Surrogate-model predictions

At the surrogate HSE level, a Li_i-Be_i pair in alpha-quartz SiO2 shows an Eb (positive if bound) for (Be_i–Li_i)⁻¹ from Be_i⁰ + Li_i⁻¹ of 0.57 eV. According to ML-predicted HSE, a Si_Mo-In_Mo pair in 2H-MoS2 has an Eb (positive if bound) for neutral defects of 0.33 eV. At the surrogate HSE level, a Bi_C-As_C pair in cubic diamond (C) shows an Eb (positive if bound) for (As_C–Bi_C)⁻¹ from As_C⁰ + Bi_C⁻¹ of 0.87 eV. At the estimated HSE level, a V_In-Hf_In pair in bixbyite In2O3 [Ia-3, No. 206] shows an Eb (positive if bound) for (Hf_In–V_In)⁺¹ from Hf_In⁺¹ + V_In⁰ of 0.49 eV. According to estimated HSE, a Ti_Al-I_O pair in α-Al2O3 has an Eb (positive if bound) for neutral defects of 2.62 eV. At the ML-estimated HSE level, a Na_i-P_In pair in zinc-blende InP shows an Eb (positive if bound) for EF at the VBM of -0.66 eV. At the estimated HSE level, interstitial F next to interstitial Li in diamond cubic Si [Fd-3m] shows an Eb (positive if bound) for (F_i–Li_i)⁰ from F_i⁻¹ + Li_i⁺¹ of 0.89 eV. At the ML-estimated HSE level, a Li_i-Be_Al pair in wurtzite AlN [P63mc, No. 186] shows an Eb (positive if bound) for neutral defects of 5.78 eV. According to ML-predicted HSE, a S_i-Be_W pair in tungstenite (WS2) [P63/mmc, No. 194] has an Eb (positive if bound) for neutral defects of 1.45 eV. According to surrogate HSE, Sn on Ga's site next to Ta on Ga's site in wurtzite GaN [P63mc] has an Eb (positive if bound) for (Sn_Ga–Ta_Ga)⁺³ from Sn_Ga⁺¹ + Ta_Ga⁺² of -0.87 eV. At the ML-HSE level, a Li_C-As_Si pair in 4H-SiC shows an Eb (positive if bound) for (As_Si–Li_C)⁻² from As_Si⁺¹ + Li_C⁻³ of 2.29 eV. According to surrogate HSE, a Mo_Cd-Cl_Te pair in zinc-blende CdTe has an Eb (positive if bound) for (Cl_Te–Mo_Cd)⁺¹ from Cl_Te⁺¹ + Mo_Cd⁰ of 0.33 eV. According to ML-HSE, a Cu_i-Ag_Hf pair in polar orthorhombic HfO2 [Pca21, No. 29] has an Eb (positive if bound) for (Ag_Hf–Cu_i)⁻⁴ from Ag_Hf⁻³ + Cu_i⁻¹ of 0.29 eV. At the ML-estimated HSE level, a Cd_B-C_B pair in zinc-blende BAs shows an Eb (positive if bound) for (C_B–Cd_B)⁰ from C_B⁺¹ + Cd_B⁻¹ of 0.88 eV. According to ML-HSE, interstitial Fe next to interstitial Fe in zinc-blende AlAs [F-43m] has an Eb (positive if bound) for neutral defects of 0.35 eV. According to surrogate HSE, a V_N-Re_Si pair in sinoite (Si2N2O) has an Eb (positive if bound) for neutral defects of 2.82 eV.